All values below are estimates from a machine-learned model of what the named method would give, not calculations or measurements. Some random noise has been added.

For the capture energy (drop in energy on adding one neutral interstitial to the neutral cluster) of an extra N atom between lattice sites held at a monovacancy with three Be substituted in its first shell in diamond cubic Si (Fd-3m), estimated HSE06 yields 4.2 eV.
Within the estimated HSE06 approximation, the E$_{b}$ for neutral defects (> 0 is attractive) for an interstitial Pd atom adjacent to a Bi atom occupying an Al lattice site in AlN takes the value 1.2 eV.
For the total binding energy (energy released on assembling the neutral cluster from isolated neutral defects) of the vacancy-dopant cluster SBe2V in diamond-cubic Ge, estimated HSE06 yields about 3.2 eV.
The work of adhesion (energy per area to part the interface into relaxed surfaces, leaving the impurity where the energy is lower) that estimated r2SCAN+rVV10 assigns to Cd(0001) bonded to V-terminated SrVO3(001) with 13.0 Cl atoms per square nanometre in between (remark: this method has passed no lab check, and failed one on pairs that react) is about 1.0 J/m².
This section concerns a Ga atom occupying a Ge lattice site next to a Cu atom occupying a Si lattice site (Ga_Ge–Cu_Si) in zincblende SiGe (ordered arrangement of the alloy atoms), whose pairing energy (energy released on pairing) for neutral pair from neutral constituents in estimated HSE06 is 0.2 eV.
In estimated r²SCAN, the relaxed adhesion energy (work per area to split the interface, minimized over which surface keeps the impurity) associated with Cu(001) deposited over a sheet density of 2.8e14 Cl atoms per cm² on corundum-structured Al2O3(11-20) (remark: not checked against measurements) is 0.2 J/m².
The estimated HSE06 number for the binding energy (positive if they attract) (between neutral defects) of vanadium on Si's site next to interstitial Zn in diamond cubic Si (Fd-3m) is 1.6 eV.
This section concerns an interface holding 10.7 atoms of Mg per square nanometre between W(110) and C-terminated W2C(110) (remark: not checked against measurements), whose relaxed work of separation (cost per unit area of detaching the film, with the impurity on the more favourable face) in estimated r²SCAN is about 2.6 J/m².
The estimated HSE06 data give the neutral-pair binding energy for an extra Cu atom on the monolayer adjacent to an extra H atom on the monolayer in single-layer WS2 as about 2.1 eV.
The work of separation (relaxed, with the impurity staying on whichever surface gives the lower energy) obtained with estimated r²SCAN for the interface between Rh(001) and LaPO4(010) containing an amount of S equivalent to 0.58 ML (remark: not checked against measurements) is 0.1 J/m².
The estimated HSE06 defect-pair binding energy for a single Li atom replacing W with a single Sc adatom as its nearest neighbour in single-layer WSe2 (remark: all defects neutral) is 4.8 eV.
Next is Mn on N's site next to interstitial Ag in Si2N2O (Cmc21), where estimated HSE06 puts the binding energy (neutral pair from neutral constituents, energy released on pairing) at 3.8 eV.
If estimated r²SCAN is used for a single Fe interstitial at the interface of Si(110) with an overlayer of V (remark: an idealized interface), the resulting interface segregation energy (referenced to the dopant inside the semiconductor, negative if the best interface site attracts it) is -2.8 eV.
Property: relaxed work of separation (cost per unit area of detaching the film, with the impurity on the more favourable face); system: the Cu(111)/MoO2(-101) junction incorporating Al at a dose of 4.9e14 cm^-2 (remark: this method has passed no lab check, and failed one on pairs that react); estimated r2SCAN+rVV10 value: 2.1 J/m².
In this work, the pairing energy (isolated defects minus complex) for neutral defects for Cd on Ge's site next to Ru on Si's site in zinc-blende SiGe (F-43m, an ordered alloy) at the estimated HSE06 level is -0.01 eV.
The estimated r2SCAN+rVV10 result for the relaxed separation work of the Be(0001)-on-YB2(10-11) interface carrying 1/4 ML of Mn (remark: this method has passed no lab check, and failed one on pairs that react) is 3.49 J/m².
The estimated HSE06 value of the binding energy of the complex (neutral pair from neutral constituents, > 0 is attractive) for C on Hf's site next to interstitial Ta in HfZrO4 (Pc, an ordered alloy) is about 4.8 eV.
